Surrogate-model predictions

We ran ML-predicted r2SCAN+rVV10 on cubic HoHg(111) on a cubic YPt2(111) substrate and found that its work of separation per unit area is 3.75 J m⁻².
We ran ML-predicted r2SCAN+rVV10 on tetragonal NbAs(101) on a trigonal ZrSe2(0001) substrate (remark: this method failed a lab check: work of separation) and found that its work of separation per unit area is 0.62 J m⁻².
We ran ML-predicted r2SCAN+rVV10 on P6/mmm TaB2(10-11) on I41md NbAs(101) and found that its work of separation per unit area is 2.35 J m⁻².
When orthorhombic BiTi8O7(010) on a tetragonal TiAl(101) substrate is calculated with ML-predicted r2SCAN+rVV10, the work of separation per unit area is 2.4 J m⁻².